These calculated values have been blurred a little, so none is exact

With approximate HSE06, we obtain for Ti substituting for Hf in the first coordination shell of a vacancy on the Hf sublattice in monoclinic HfO2 (remark: Ti_Hf–v_Hf(-4) may not be converged; Ti_Hf–v_Hf can rearrange into a lower defect; v_Hf(-4) may not be converged) a fixed-charge binding energy (q = -4) of 0.76 eV.
Calculations on a C atom occupying an O site paired with N in place of one O atom in monoclinic ZrO2 with approximate HSE06 (remark: the host may rearrange around C_O(+4); a level of C_O–N_O may be missing) yield a stabilization energy of the pair in C_O(+4) + N_O(-1) → C_O–N_O(+3) of 3.09 eV.
Calculations on hafnium on the aluminum site next to a Mg_Al substitution in 2H-AlN with approximate HSE06 yield a binding energy of the neutral pair of 4.29 eV.
With approximate HSE06, we obtain for interstitial H next to interstitial H in silicon a fixed-charge binding energy for H_i(-1) + H_i(+1) → H_i–H_i(0) of 2.08 eV.
Calculations on the 1NN complex of N occupying one O site with Hf substituting for Al in θ-Al2O3 with approximate HSE06 yield a binding energy at E_F = mid-gap of 0.83 eV.
Calculations on a nearest-neighbor pair of Sn at a Si site and Mg at a Si site in α-quartz SiO2 (P3221) with approximate HSE06 yield a binding energy of the pair in charge state -1 of 0.88 eV.
With approximate HSE06, we obtain for a P atom occupying a N site beside Mg at a Ga site in hexagonal GaN (remark: Mg_Ga–P_N can rearrange into a lower defect) an association energy for Mg_Ga(-1) + P_N(+1) → Mg_Ga–P_N(0) of 0.66 eV.
With approximate HSE06, we obtain for a nearest-neighbor pair of a F atom at an interstitial site and a Zn_In substitution in bixbyite In2O3 (Ia-3) (remark: Zn_In–F_i(+1) can rearrange into a lower defect; Zn_In–F_i can rearrange into a lower defect; the host may rearrange around Zn_In(+1); F_i(+1) can rearrange into a lower defect; F_i can rearrange into a lower defect) a binding energy (positive if they attract) (Fermi level at the host's own trapped hole's level) of 0.11 eV.